| Formula | Space group | Case | Functional | Remark | Result |
|---|---|---|---|---|---|
| PbZrO4 | No. 141 | - | ML-DD-r2SCANH with spin-orbit coupling | - | estimated bandgap energy 2.6 eV |
| LiAcVN3 | No. 63 | - | ML-r²SCAN | - | electron band mass 0.5 m0 |
| La3CdP2Ru | Cmcm | - | ML-r²SCAN | - | E_f -1.1 eV/atom |
| Ca3SnO (110) covered by BaAg2 (011) | - | - | ML-r2SCAN+rVV10 with HSE06 band edges | this method failed a lab check | n-type Schottky barrier height 0.5 eV |
| MgPbGeCl6 | No. 102 | - | ML-r2SCAN+rVV10 | - | E_f -1.5 eV/atom |
| Hf2S (10-12) on top of BaSnO3 (100) | - | - | ML-r2SCAN+rVV10 | this method failed a lab check | work of separation W_sep 4.2 J/m² |
| CdMg7Se8 | No. 216 | Mg diffusion via vacancies, ion charge: 2, path: the easiest | ML-r2SCAN on a learned potential's paths | - | migration barrier 0.9 eV |
| bilayer Ni2AsSe2 | - | - | ML-r2SCAN+rVV10 | this method failed a lab check | ideal work of separation 0.41 J/m² |
| Lu2NCl3(011) surface | No. 70 | from the bulk band edges | ML-r²SCAN | - | ionization potential (IP) 6.6 eV |
| KPbInMoO6 | No. 146 | - | ML-HSE06 | - | estimated bandgap energy 3.3 eV |
| FeTa35Mg18 | Cm | - | ML-r²SCAN | - | E_f 0.1 eV/atom |
| CaC2 (calcium carbide) | No. 139 | Al_C, at the chemical potential limit most favorable to the defect | ML-r2SCAN with HSE06 band edges | further charges may be stable | midgap formation energy 0.6 eV |